Estimated by a model fitted to DFT

With surrogate r²SCAN+rVV10, we obtain for an orthorhombic Ti$_{3}$B$_{4}$(001)/cubic Nb$_{3}$Sn(110) stack a work of interfacial separation of 4.03 J/m².
Calculations on P63/mmc CuS(0001) on Cmc21 Si2N2O(010) with surrogate r²SCAN+rVV10 (remark: this method failed a lab check: work of separation) yield a work of interfacial separation of 0.99 J/m².
Calculations on a rhombohedral GaF$_{3}$(01$\bar{1}$2)/orthorhombic AlGaN$_{2}$(010) [wurtzite (10-10)] stack with surrogate r²SCAN+rVV10 yield a work of interfacial separation of 1.15 J/m².
Calculations on a tetragonal Pd$_{4}$S(110)/fcc Cu(111) stack with surrogate r²SCAN+rVV10 yield a work of interfacial separation of 3.24 J/m².